Estimates for ideal, clean interfaces

hexagonal BaAg₅(0001)/tetragonal AlGaAs₂(100) [zincblende (110)] junction by ML-r2SCAN+rVV10 (remark: this method failed a lab check: work of separation) → separation work 1.2 J m-2
hexagonal BaAg₅(0001)/antiperovskite Ti₃AlN(111) junction by ML-r2SCAN+rVV10 → separation work 2.65 J m-2
Al₃Sc(111) on a palladium monosilicide (011) substrate by ML-r2SCAN+rVV10 (remark: this method has passed no lab check, and failed one on pairs that react) → ideal work of separation (W_sep) 2.57 J m-2
Cmmm Nb5B6(010) on Cmcm BaPd(010) by ML-r2SCAN+rVV10 → separation work 2.11 J m-2